These calculated values have been blurred a little, so none is exact

According to approximate HSE06, N on O's site next to Ti on In's site in bixbyite In2O3 (Ia-3) (remark: N_O–Ti_In(+5) may not be converged; N_O(+5) may not be converged) has an E_b (Fermi level at the host's own trapped hole's level, > 0 is attractive) of -0.84 eV. At the approximate HSE06 level, the silicon-tantalum pair (Si_Hf–Ta_Hf) in monoclinic ordered Hf0.5Zr0.5O2 (Pc) (alloy in an ordered configuration) shows an E_b ((Si_Hf–Ta_Hf)•• formed from Si_Hf• + Ta_Hf•, > 0 is attractive) of -0.2 eV. At the approximate HSE06 level, the nitrogen-antimony pair (N_O–Sb_Sn) in cassiterite (SnO2) (remark: N_O–Sb_Sn(+6) may not be converged; the host may rearrange around N_O–Sb_Sn(+6); N_O(+5) can rearrange into a lower defect; N_O(+5) may not be converged; the host may rearrange around N_O(+5)) shows an E_b ((N_O–Sb_Sn)•••••• formed from N_O••••• + Sb_Sn•, > 0 is attractive) of -0.74 eV. According to approximate HSE06, Y on Hf's site next to interstitial H in HfSiO4 (I41/amd) has an E_b (neutral pair from neutral constituents, > 0 is attractive) of 7 eV. At the approximate HSE06 level, the lanthanum-strontium pair (La_Hf–Sr_Hf) in monoclinic HfO2 (remark: the host may rearrange around La_Hf–Sr_Hf(0); the host may rearrange around La_Hf–Sr_Hf(-1)) shows an acceptor ionization energy (0/-) of 1.29 eV. At the approximate HSE06 level, the lithium-vacancy pair (Li_Mg–V_O) in rock-salt MgO shows an E_b (Fermi energy at the conduction band edge, > 0 is attractive) of 0.08 eV. At the approximate HSE06 level, the lithium-nitrogen pair (Li_Zn–N_Se) in sphalerite ZnSe (remark: the host may rearrange around Li_Zn–N_Se(+1)) shows an E_b ((Li_Zn–N_Se)• formed from Li_Zn′ + N_Se′ + 3 h⁺, > 0 is attractive) of 0.39 eV. According to approximate HSE06, the carbon-vacancy pair (C_B–V_B) in h-BN (P6_3/mmc) (remark: v_B can rearrange into a lower defect) has an E_b (neutral pair from neutral constituents, > 0 is attractive) of 3.78 eV. According to approximate r²SCAN, interstitial manganese diffusion in cubic C (Fd-3m) (diamond-cubic, 1+ charge state) has a migration energy (E_m) for three-dimensional transport of 2.37 eV. At the approximate HSE06 level, the beryllium-iron pair (Be_Ga–Fe_Ga) in monoclinic Ga2O3 shows a (-/2-) charge transition level above the VBM of 4.02 eV. According to approximate HSE06, the oxygen-zirconium pair (O_N–Zr_Al) in wurtzite AlN (P6_3mc) has an acceptor ionization energy (0/-) of 4.57 eV. At the approximate HSE06 level, the germanium-nitrogen pair (Ge_Y–N_O) in C-type Y2O3 (remark: Ge_Y–N_O(+5) may not be converged) shows an E_b ((Ge_Y–N_O)••••• formed from Ge_Y• + N_O••••, > 0 is attractive) of 0.05 eV. At the approximate HSE06 level, a carbon dopant on an aluminum site (C_Al) in corundum (Al2O3) (remark: the host may rearrange around C_Al(-3)) shows a (-/3-) charge transition level above the VBM of 6.51 eV. According to approximate HSE06, Hf on Al's site next to a vacancy of O in rhombohedral LaAlO3 (R-3c) has an E_b ((Hf_Al–V_O)• formed from Hf_Al• + V_O×, > 0 is attractive) of -0.38 eV. According to approximate HSE06, interstitial hydrogen diffusion in tetragonal TiSrO3 (I4/mcm) (tetragonal, 1+ charge state) has a migration energy (E_m) for three-dimensional transport of 0.46 eV. At the approximate HSE06 level, interstitial calcium diffusion in hexagonal Si3N4 (P6_3/m) (β-phase, 2+ charge state) shows an E_m along [0 0 1] of 0.4 eV.